{"compound": "hexagonal Ca₂MgIr₃", "space_group": "P6₃/mmc, No. 194", "method": "ML-r²SCAN", "predicted band gap [eV]": 0.00}